Approximate values from a learned model

AlN(000-1) covered by HfW2 by ML-DFT (r2SCAN) => interfacial energy per unit area (γ_int) 1.8 J/m2
ZrCu5 on c-BN(110) by ML-DFT (r2SCAN) => interfacial energy per unit area (γ_int) 3.2 J/m2
InAs(001) covered by Fe2B by ML-DFT (r2SCAN) => interfacial energy per unit area (γ_int) 2.3 J/m2
3C-SiC(110) covered by YRh5 by ML-DFT (r2SCAN) => interfacial energy per unit area (γ_int) 0.6 J/m2
AlGaAs2(001) covered by RhGe by ML-DFT (r2SCAN) => interfacial energy per unit area (γ_int) 1.0 J/m2
ZnS(001) covered by VB by ML-DFT (r2SCAN) => interfacial energy per unit area (γ_int) 2.0 J/m2
Hf2Si on InAlP2(001) by ML-DFT (r2SCAN) => interfacial energy per unit area (γ_int) 0.3 J/m2
BAs(001) covered by MoNi4 by ML-DFT (r2SCAN) => interfacial energy per unit area (γ_int) 1.0 J/m2
SiGe(110) covered by ZrIr2 by ML-DFT (r2SCAN) => interfacial energy per unit area (γ_int) 0.2 J/m2
Ga2AsSb(001) covered by Mg5Ga2 by ML-DFT (r2SCAN) => interfacial energy per unit area (γ_int) 0.3 J/m2
CdTe(110) covered by Ca5Si3 by ML-DFT (r2SCAN) => interfacial energy per unit area (γ_int) -1.2 J/m2
α-Ga2O3(0001) covered by Yb3Ge5 by ML-DFT (r2SCAN) => interfacial energy per unit area (γ_int) -2.7 J/m2
InAlAs2(001) covered by Pd2As by ML-DFT (r2SCAN) => interfacial energy per unit area (γ_int) 0.6 J/m2
AlP(110) covered by Ta2Ni by ML-DFT (r2SCAN) => interfacial energy per unit area (γ_int) 0.9 J/m2
YSi on BeTe(001) by ML-DFT (r2SCAN) => interfacial energy per unit area (γ_int) -0.3 J/m2
ZnSe(001) covered by Ru by ML-DFT (r2SCAN) => interfacial energy per unit area (γ_int) 1.9 J/m2